Estimates, from a fitted model

# ML-estimated band-gap energy [eV]; ML-estimated bulk modulus K [GPa]; ML-estimated volume per atom V₀ [Å³]; ML-estimated heat conductivity [W/(cm K)]
Ge₀.₇₈₇₆Sn₀.₂₀₉₄Se: 1.00 35 24.1 0.0082
sodium nickel tin oxide (NaNi₀.₂₃Sn₁.₇₇O₄): 3.26 130 12.34 0.0349
CdS₀.₂₉Te₀.₇₁ (F4̄3m, #216): 1.50 48 30.6 0.0245
Al2GeHgS6: 2.98 39 22.3 0.0101
aluminum tin nitride (Al₀.₈Sn₀.₂N): 3.98 180 11.39 0.126
copper thallium bismuth selenide (Cu₀.₃₉₄₈Tl₀.₀₂₅₂Bi₂Se₃): 0.66 41 27.6 0.0067
RhBr3: 1.50 24 25.5 0.0196
ScBiS₂O₉: 4.15 52 13.37 0.0195
strontium barium lead selenide (SrBaPbSe₄): 1.43 31 31.0 0.0058
Cd₀.₉₈₆Sn₀.₄₅In₁.₁Co₀.₄₆₄O₄: 2.26 160 12.66 0.0328
Cs₃.₉₂K₀.₀₈BiAs₃Se₇: 1.11 17 34.6 0.00364
WS₁.₁O₀.₉: 1.92 80 15.26 0.398
rubidium thallium gold sulfide (Rb₀.₉₁Tl₀.₀₉AuS): 2.35 18 29.1 0.0064
Al4CoAgO8: 3.26 200 10.13 0.0431
NaFeW₁.₅₈Mo₀.₄₂O₈: 2.13 75 13.45 0.0227
samarium aluminum oxide (Sm₃AlO₆) (Cmc2₁, #36): 5.72 150 13.97 0.0270
Bi3ErTeO9: 2.71 100 14.39 0.0108
CaC₂S₂O₀.₀₅N₁.₉₅: 4.41 29 17.36 0.0301
La4In0.94Tm0.06SbS9: 2.11 55 24.6 0.0071
B3.5P0.5C: 2.96 200 8.39 0.54
BiPSe₄: 1.27 29 27.0 0.0101
strontium calcium magnesium nitride (Sr₀.₃Ca₀.₇Mg₂N₂): 3.09 100 13.65 0.054
Cs₉Al₂As₆S₁₅: 2.62 15 31.9 0.0056
Cs₀.₅O₂Rb₀.₅Sm: 4.55 80 18.83 0.0182
Ag3BiS3 (R3m): 1.56 33 22.1 0.00289
Ba₂Na₀.₉₄K₀.₀₆Cu₃S₅: 0.42 51 21.4 0.0073
KEuGe₀.₇Si₀.₃S₄: 1.74 29 25.2 0.0128
rubidium cesium gadolinium oxide (Rb₀.₂Cs₀.₈GdO₂): 4.58 74 19.35 0.0190
Ba₅Ti₂Al₆Si₃Se₂₄: 1.96 32 27.3 0.0059
La₂IrO₄(CO₃): 1.53 120 13.03 0.0213
BGaSe₃: 2.48 39 22.0 0.0234
sodium tantalum europium sulfide (NaTaEu₂S₆): 1.09 55 22.3 0.0131